Estimates, from a fitted model

# ML-estimated Debye characteristic temperature [K]; ML-estimated bulk modulus K [gigapascals]; ML-estimated volume per atom [Å³]; ML-estimated nanoindentation hardness [gigapascals]
aluminum zinc antimonide AlZn3Sb3: 256 52 25.3 3.20
intermetallic Tb0.94Dy0.06Zn2: 277 66 20.4 3.29
rubidium ruthenium arsenide RbRuAs: 171 26 27.7 2.81
intermetallic Rh0.91W1.09 (Im-3m, #229): 388 300 14.70 7.5
intermetallic Ce2Co2Pb: 186 60 22.5 3.57
zinc niobium nitride ZnNb3N: 396 200 14.47 9.2
Na4Zr2TiSi4O16: 558 90 12.31 7.9
intermetallic Li13Al21Cu6: 485 63 15.69 4.09
AgSi2As3: 277 75 21.7 4.90
CaIr0.65Pd0.35O3: 390 150 11.72 8.3
intermetallic Li2CeCo2: 221 46 17.73 1.83
ZrO2Sn (Fm-3m, #225): 328 110 15.99 5.6
PrMn2: 226 61 19.41 3.58
Ti4Hg2Se8: 189 52 22.9 1.94
intermetallic CeSnPt5: 241 170 18.00 3.88
zirconium manganese carbide Zr3MnC2: 470 160 14.88 11.1
CaFe2Se2O (Pmmn): 259 52 19.39 2.76
intermetallic Ce2Rh4Pb: 199 120 19.14 4.29
intermetallic ZrNbHg: 256 120 20.1 3.04
lutetium zinc copper telluride LuZnCuTe3: 183 41 26.5 1.98
SrSSb: 230 42 28.5 2.39
zirconium tantalum iridium carbide Zr0.2Ta0.8Ir2C2: 312 300 11.92 12.5
erbium osmium germanide ErOs2Ge2: 261 160 17.34 5.6
intermetallic Ru7Mg3: 342 190 15.14 4.48
intermetallic K1.8Rb1.2W2: 115 13 42.0 0.86
MgIr4Pt: 299 260 15.07 5.9
RbBi (P4/mmm): 111 15 42.9 0.55
intermetallic AlNbRe: 409 220 15.59 9.7
La3Ag4Br13O36: 230 32 16.46 2.32
Cr6GaGeC4: 563 200 10.38 6.1
TiBaP8: 338 41 21.1 5.2
intermetallic La7Nb3: 161 40 30.8 1.13